Within ML-r2SCAN+rVV10, B20H13FO2S (P-1, No. 2) is found to have a distance to the next valence band of 0.016 eV. Within ML-r2SCAN+rVV10, Mg2Te3Mo2S3 (P63/m, No. 176) is found to have a distance to the next valence band of 0.080 eV. Within ML-r2SCAN, Lu2CN3Br (Cmmm, No. 65) is found to have a distance to the next valence band of 0.607 eV. Within ML-r2SCAN, CaSnAs2O8 (C2/m, No. 12) is found to have a distance to the next valence band of 0.302 eV. SnCoCuS4 (Imma, No. 74) was studied in ML-r2SCAN, where its distance to the next valence band equals 0.001 eV. NbZrO4Cl (P2221, No. 17) was studied in ML-r2SCAN, where its distance to the next valence band equals 0.006 eV. C9H17B10VO (P-1, No. 2) was studied in ML-r2SCAN+rVV10, where its distance to the next valence band equals 0.028 eV. Within ML-r2SCAN, CaB4O6F2 (P21/c, No. 14) is found to have a distance to the next valence band of 0.000 eV. CrAg3O4F (P-43m, No. 215) was studied in ML-r2SCAN, where its distance to the next valence band equals 0.031 eV. C4H12InP (P21/c, No. 14) was studied in ML-r2SCAN+rVV10, where its distance to the next valence band equals 0.000 eV. Sc2MnBaS5 (Pnnm, No. 58) was studied in ML-r2SCAN, where its distance to the next valence band equals 0.000 eV. Within ML-r2SCAN+rVV10, BaBe5Tl2Te4PbSe5 (I-42m, No. 121) is found to have a distance to the next valence band of 0.322 eV. Within ML-r2SCAN+rVV10, Cr20H18Cl2O6 (P-1, No. 2) is found to have a distance to the next valence band of 0.038 eV. Within ML-r2SCAN+rVV10, C7H15NO4 (P21) is found to have a distance to the next valence band of 0.002 eV. Within ML-r2SCAN+rVV10, C5H10Cl3MoO2 (P-1, No. 2) is found to have a distance to the next valence band of 0.031 eV. SnBiLaO6 (P-31c, No. 163) was studied in ML-r2SCAN, where its distance to the next valence band equals 0.001 eV. TcLaSrN4 (P21/m, No. 11) was studied in ML-r2SCAN, where its distance to the next valence band equals 0.008 eV. Within ML-r2SCAN+rVV10, LuSeBr (Pmmn, No. 59) is found to have a distance to the next valence band of 0.073 eV. Within ML-r2SCAN, disodium disilicate (Cmme, No. 67) is found to have a distance to the next valence band of 0.002 eV. Within ML-r2SCAN, RaSiO3 (P43212) is found to have a distance to the next valence band of 0.002 eV. Within ML-r2SCAN, calcium thorium phosphate (Pmmn, No. 59) is found to have a distance to the next valence band of 0.004 eV. Within ML-r2SCAN+rVV10, InKBr2F2 (P4/mmm, No. 123) is found to have a distance to the next valence band of 0.012 eV. LiInBr4O12 (P-1, No. 2) was studied in ML-r2SCAN+rVV10, where its distance to the next valence band equals 0.015 eV. Within ML-r2SCAN+rVV10, Ga3(AsF4)F2 (Cmcm) is found to have a distance to the next valence band of 0.229 eV.